Machine-learning estimates, not calculations

When La(111) on ReB2(10−10) (rhenium diboride structure) is calculated with surrogate r2SCAN+rVV10 (remark: this method has passed no lab check, and failed one on pairs that react), the interfacial work of separation is 3.54 J m-2.